According to ML-r²SCAN, a neutral N vacancy in MgBe6N4 (R-3m) (N-rich) has a formation energy of 5.10 eV.
At the ML-r²SCAN level, neutral Vac_N in Hf2SiN4 (P21/c, No. 14) (N-rich conditions) shows a formation energy of 3.78 eV.
According to ML-r²SCAN, neutral Vac_Hf in barium iron hafnium oxide BaFeHf2O7 (Ama2, No. 40) (Hf-rich conditions) has a formation energy of 13.80 eV.
At the ML-r2SCAN+rVV10 level, neutral Vac_Be in Be9P2Se6 (Imm2, No. 44) (Be-rich conditions) shows a formation energy of 1.55 eV.
According to ML-r2SCAN+U, neutral Vac_Al in aluminum molybdenum oxide AlMoO4 (Cmmm, No. 65) (Al-rich conditions) has a formation energy of 8.34 eV.
According to ML-r²SCAN, a neutral As vacancy in BaZnAsF (P4/nmm) (As-rich) has a formation energy of 2.91 eV.
According to ML-r²SCAN, neutral Vac_Na in sodium ruthenium oxide Na8Ru4O11 (P1, No. 1) (Na-rich conditions) has a formation energy of 1.71 eV.
At the ML-r²SCAN level, neutral Vac_W in intermetallic W2Mo2Mn (C2/m, No. 12) (W-rich conditions) shows a formation energy of 2.80 eV.
According to ML-r²SCAN, neutral Vac_O in PrBO3 (R-3c, No. 167) (O-rich conditions) has a formation energy of 6.45 eV.
According to ML-r2SCAN+rVV10, a neutral Te vacancy in ScAg3Bi2Te3O3 (F-43m) (Te-rich) has a formation energy of 1.32 eV.
According to ML-r²SCAN, neutral Vac_N in hafnium nitride Hf11N15 (C2/m, No. 12) (N-rich conditions) has a formation energy of -0.36 eV.
According to ML-r²SCAN, neutral Vac_Si in Lu2Si2O7 (P21/c, No. 14) (Si-rich conditions) has a formation energy of 13.66 eV.
At the ML-r2SCAN+rVV10 level, neutral Vac_Sb in lanthanum platinum antimonide LaPtSb (P63/mmc, No. 194) (Sb-rich conditions) shows a formation energy of 3.55 eV.
According to ML-r²SCAN, neutral Vac_Sc in scandium tin phosphide Sc5Sn3P (P63/mcm, No. 193) (Sc-rich conditions) has a formation energy of 2.69 eV.
At the ML-r²SCAN level, neutral Vac_P in lithium beryllium phosphide LiBeP (P4/nmm, No. 129) (P-rich conditions) shows a formation energy of 4.05 eV.
According to ML-r2SCAN+rVV10, neutral Vac_Hf in barium hafnium arsenide Ba4HfAs4 (P42/nmc, No. 137) (Hf-rich conditions) has a formation energy of 4.99 eV.
According to ML-r²SCAN, neutral Vac_Rh in intermetallic WRh6Pt2 (C2/m, No. 12) (Rh-rich conditions) has a formation energy of 1.74 eV.
At the ML-r²SCAN level, neutral Vac_Ta in tantalum germanide Ta2Ge (P-62m, No. 189) (Ta-rich conditions) shows a formation energy of 1.33 eV.
According to ML-r2SCAN+rVV10, neutral Vac_Se in Ag2MgGeSe4 (Pmn21, No. 31) (Se-rich conditions) has a formation energy of 1.93 eV.
According to ML-r2SCAN+rVV10, neutral Vac_Ag in silver selenide AgSe3 (P-421m, No. 113) (Ag-rich conditions) has a formation energy of 0.69 eV.
At the ML-r2SCAN+rVV10 level, a neutral S vacancy in BaCuAsS3 (Pbam) (S-rich) shows a formation energy of 1.78 eV.
According to ML-r²SCAN, neutral Vac_Ca in calcium iridium oxide Ca2IrO4 (I41/acd, No. 142) (Ca-rich conditions) has a formation energy of 6.25 eV.
At the ML-r²SCAN level, neutral Vac_Pt in intermetallic Pt2Al3 (P-3m1, No. 164) (Pt-rich conditions) shows a formation energy of 3.13 eV.
At the ML-r²SCAN level, neutral Vac_Co in tungsten cobalt boride WCoB (Pnma, No. 62) (Co-rich conditions) shows a formation energy of 2.16 eV.